According to ML-r2SCAN, Al8Mn3 (No. 15) has a ferromagnetic stabilization energy relative to the lowest competing magnetic order of -31 meV per magnetic atom.
According to ML-r2SCAN+U, SnNiMgO4 (No. 74) (for T = 300 K) has a median free path ℓ of the phonons that carry heat of 202 nm.